Predictions of a model fitted to DFT for known or invented materials:

trigonal RbInSnF₆ (space group No. 149) was studied in ML-HSE06, where its predicted E_g equals 4.64 eV.
monoclinic LaMg₅Ti₆Mn₂Ni₂ (space group No. 8) was studied in ML-r2SCAN, where its electron-phonon resistivity at 300 K equals 105 uOhm cm.